ML-r2SCAN+U+rVV10 predicts that monoclinic K$_{2}$PuBr$_{6}$ (C2/m, No. 12) has a conduction-band effective mass of 15.8 m_0.
ML-r2SCAN+U gives monoclinic Cu$_{2}$Si$_{2}$O$_{5}$ (P2$_{1}$/c, No. 14) a conduction-band effective mass of 0.71 m_0.
ML-r2SCAN gives Ba2MgSc6Si6S24 (Pmm2) a conduction-band effective mass of 2.36 m_0.
ML-r2SCAN+rVV10 gives trigonal strontium boroarsenate (P3$_{1}$, No. 144) a conduction-band effective mass of 0.58 m_0.
ML-r2SCAN+rVV10 gives HgZn4SeS4 (I-4) a conduction-band effective mass of 0.171 m_0.
ML-r2SCAN predicts that monoclinic NaGa$_{3}$S$_{5}$ (C2/m, No. 12) has a conduction-band effective mass of 0.45 m_0.
ML-r2SCAN+rVV10 predicts that monoclinic RbRaSe$_{2}$F (P2$_{1}$/m, No. 11) has a conduction-band effective mass of 0.59 m_0.
ML-r2SCAN+U predicts that monoclinic BaCoNpO$_{5}$ (C2, No. 5) has a conduction-band effective mass of 6.1 m_0.
ML-r2SCAN predicts that TlBa6Lu2Ta3O18 (I4/m) has a conduction-band effective mass of 0.76 m_0.
ML-r2SCAN+rVV10 predicts that monoclinic In$_{2}$HfI$_{4}$Br$_{2}$ (C2/m, No. 12) has a conduction-band effective mass of 0.98 m_0.
ML-r2SCAN predicts that monoclinic Na$_{5}$RuO$_{6}$ (C2/m, No. 12) has a conduction-band effective mass of 6.3 m_0.
ML-r2SCAN+rVV10, without spin-orbit coupling, over all directions gives Mg2ZnS3 (Cmc21) a conduction-band effective mass of 0.258 m_0.
ML-r2SCAN+rVV10 predicts that CaZn2Ge3As8 (C2) has a conduction-band effective mass of 0.28 m_0.
ML-r2SCAN+U predicts that CsRbSc2Cr4O16 (P-3) has a conduction-band effective mass of 3.3 m_0.
ML-r2SCAN+U gives rhombohedral La$_{2}$MgCoO$_{6}$ (R$\bar{3}$, No. 148) a conduction-band effective mass of 3.1 m_0.
ML-r2SCAN+rVV10 gives triclinic C$_{11}$H$_{17}$NO$_{9}$Ge (P1, No. 1) a conduction-band effective mass of 7.5 m_0.
ML-r2SCAN gives YAlGa2O6 (Pnma) a conduction-band effective mass of 0.38 m_0.
ML-r2SCAN+U gives orthorhombic VP$_{2}$Te$_{7}$ (P2$_{1}$2$_{1}$2, No. 18) a conduction-band effective mass of 1.38 m_0.
ML-r2SCAN predicts that BiInTeO6 (P321) has a conduction-band effective mass of 0.58 m_0.
ML-HSE06 with spin-orbit coupling where it matters, over all directions predicts that rhombohedral Zn$_{3}$Ga$_{2}$Te$_{6}$ (R3, No. 146) has a conduction-band effective mass of 0.264 m_0.
ML-r2SCAN predicts that tetragonal tritin tetroxide (P4$_{2}$/mbc, No. 135) has a conduction-band effective mass of 0.41 m_0.
ML-r2SCAN+U gives rhombohedral SrCd(CO$_{3}$)$_{2}$ (R$\bar{3}$, No. 148) a conduction-band effective mass of 0.78 m_0.
ML-r2SCAN+U gives monoclinic TmAs$_{3}$O$_{9}$ (C2/m, No. 12) a conduction-band effective mass of 0.47 m_0.
ML-r2SCAN+rVV10 predicts that orthorhombic CuInO(AsO$_{4}$) (Pnma, No. 62) has a conduction-band effective mass of 4.7 m_0.
ML-r2SCAN+rVV10 gives monoclinic CaLaAuTe$_{3}$ (P2$_{1}$/m, No. 11) a conduction-band effective mass of 0.37 m_0.
ML-r2SCAN gives tetragonal Li$_{2}$CeAsN (I4/mcm, No. 140) a conduction-band effective mass of 8.4 m_0.
ML-r2SCAN+rVV10 gives monoclinic MoBiBTe$_{4}$ (C2/m, No. 12) a conduction-band effective mass of 0.44 m_0.
ML-HSE06 with spin-orbit coupling where it matters, over all directions gives orthorhombic CdZn$_{2}$Ge$_{3}$As$_{2}$P$_{4}$ (Fdd2, No. 43) a conduction-band effective mass of 0.152 m_0.
ML-r2SCAN predicts that elpasolite K$_{2}$NaInF$_{6}$ has a conduction-band effective mass of 0.59 m_0.
ML-r2SCAN predicts that monoclinic potassium cadmium fluoride (Cc, No. 9) has a conduction-band effective mass of 0.54 m_0.
ML-r2SCAN+rVV10 gives rhombohedral BaMg$_{3}$Cl$_{8}$ (R$\bar{3}$m, No. 166) a conduction-band effective mass of 0.48 m_0.
ML-r2SCAN+U predicts that Fr2CoF5 (Pmmm) has a conduction-band effective mass of 46 m_0.